According to ML-r2SCAN meta-GGA, Bi3 Cd1 Fe4 P27 (Im-3) has an absorption of a small sphere in water (700 to 1350 nm) of 1.42 μm²/μm³.

According to ML-r2SCAN+U shifted to the HSE06 gap, SrCaF4 (Cmc21) has a predicted onset above band gap of 0.124 eV.

At the ML-r2SCAN meta-GGA level, Mn15 P64 W1 (P1) shows a cohesive energy of 3.67 eV/atom.

According to ML-r2SCAN+rVV10, Bi1 Dy1 Sc1 (P4/nmm) has an elastic constant (C33) of 136 GPa.